- CaMnPd2 (Fm-3m), (110) surface: ML-DFT (r2SCAN) electron work function 3.21 eV
- IrMoS4 (#187), point defect V_{Ir}^{0}, Ir-rich: ML-r2SCAN+rVV10 ΔEf 3.86 eV
- ScNi2Ga on AlGaN2(10-10): ML-DFT (r2SCAN) interface energy 0.29 J/m²
- PbP2O3Cl8(1-10) surface (#2), from the bulk band edges: ML-hybrid DFT (HSE06) ionization energy 8.13 eV